Machine-learning estimates, not calculations

At the surrogate HSE06 level, Si on Ga's site next to Y on Ga's site in zinc-blende GaSb shows a binding energy for all-neutral constituents of 0.08 eV.

At the ML-estimated HSE06 level, a complex of a Mo_Si substitution and a Cu_i interstitial in 4H-SiC shows a binding energy (positive if they attract) (Mo_Si(-1) + Cu_i(+1) → Mo_Si–Cu_i(0)) of 1.29 eV.

According to ML-estimated HSE06, an extra Cr atom between lattice sites with O at an interstitial site as its nearest neighbour in HfZrO4 in Pc (an ordered alloy) has an energy gain upon Cr_i(+3) + O_i(-2) → Cr_i–O_i(+1) of 1.75 eV.

According to ML-HSE06, a zirconium atom occupying a hafnium site paired with an extra, interstitial sodium atom in monoclinic HfO2 has a stabilization energy of the pair in Zr_Hf(0) + Na_i(0) → Zr_Hf–Na_i(0) of 0.33 eV.

According to ML-hybrid DFT (HSE06), a pair made of C in an interstitial position and vanadium in an interstitial position in Si-I has an association energy (energy cost of separating the pair) for neutral pair from neutral constituents of 2.29 eV.

According to surrogate HSE06, Cu on the Ga sublattice and one Sn atom in place of a host Ga atom side by side in β-Ga2O3 in C2/m has a neutral-state association energy of 2.94 eV.

At the estimated HSE06 level, the C_La-In_La complex in hexagonal La2O3 in P-3m1 shows a binding energy for E_F pinned at the conduction band's bottom of -0.29 eV.

At the ML-estimated HSE06 level, the Se_N-Zr_Ga complex in wurtzite GaN in P63mc shows a binding energy of the neutral pair of -0.68 eV.

According to ML-HSE06, a complex of the Li-on-Al substitution and Zr substituting for Al at nearest-neighbour separation in sapphire (Al2O3) has an association energy for Li_Al(0) + Zr_Al(+1) → Li_Al–Zr_Al(+1) of 0.61 eV.

At the ML-HSE06 level, S at a site normally held by O adjacent to one Cl atom in place of a host O atom in baddeleyite (ZrO2) shows a binding energy (positive if they attract) (Fermi level at mid-gap) of 0.35 eV.

According to surrogate HSE06, the first-neighbour pair formed by the In_Cd substitutional defect and the Si-on-Cd substitution in zinc-blende CdTe has a stabilization energy of the pair in In_Cd(+1) + Si_Cd(+2) → In_Cd–Si_Cd(+3) of -0.44 eV.

According to ML-estimated HSE06, Ta substituting for Ge with a single B atom replacing Ge as its nearest neighbour in diamond-cubic Ge in Fd-3m has a neutral complex dissociation energy of 1.16 eV.

At the ML-HSE06 level, In substituting for Be next to a vacancy on the O site in α-BeO shows a defect-pair binding energy for In_Be(0) + v_O(0) → In_Be–v_O(0) of 4.08 eV.

According to estimated HSE06, a single Fe interstitial in the first coordination shell of Te substituting for P in zinc-blende GaP has a fixed-charge binding energy for Te_P(+1) + Fe_i(0) → Te_P–Fe_i(+1) of 0.06 eV.

According to ML-HSE06, a germanium atom occupying a tungsten site next to a fluorine atom at an interstitial site in 2H-WS2 has a binding energy of the neutral pair of 0.14 eV.

According to ML-predicted HSE06, a nearest-neighbor pair of substitutional germanium on the gallium sublattice and a Ga_As substitution in zinc-blende GaAs in F-43m has an energy released by the reaction Ga_As(0) + Ge_Ga(+1) → Ga_As–Ge_Ga(+1) of 0.52 eV.

At the surrogate HSE06 level, Ca replacing a Si atom next to a Cr_i interstitial in β-Si3N4 in P63/m shows a binding energy, neutral complex from neutral partners of 5.31 eV.

According to ML-estimated HSE06, a complex of lithium substituting for indium and sulfur in place of one oxygen atom in InGaZnO4 in P2/m (an ordered alloy) has a binding energy of the complex formed via Li_In(-2) + S_O(+2) → Li_In–S_O(0) of 2.41 eV.

According to estimated HSE06, a nearest-neighbor pair of a Li interstitial and a V_In vacancy in bixbyite In2O3 has a binding energy (positive if they attract) (between neutral defects) of 1.89 eV.

At the estimated HSE06 level, the Br_N-Cu_i complex in BN in F-43m shows a Fermi-level-dependent binding energy at the conduction band's bottom of 1.26 eV.

At the surrogate HSE06 level, the As-on-La substitution adjacent to the F_i defect in rhombohedral LaAlO3 shows a binding energy (positive if they attract) (As_La(-2) + F_i(-1) → As_La–F_i(-3)) of 0.36 eV.

According to ML-HSE06, the B_Si-V_Si pair in low quartz (SiO2) has a binding energy of the complex formed via B_Si(-1) + v_Si(-4) → B_Si–v_Si(-5) of -2.08 eV.

According to ML-predicted HSE06, the Ag_Sc-Cl_O pair in bixbyite Sc2O3 has a stabilization energy of the pair in Ag_Sc(-1) + Cl_O(+1) → Ag_Sc–Cl_O(0) of 1.31 eV.